Machine-learning estimates, not calculations

estimated r²SCAN+rVV10 gives Cmcm HfSi2(010) on P4/mmm MnPd(110) a W_sep of 3.5 J m-2.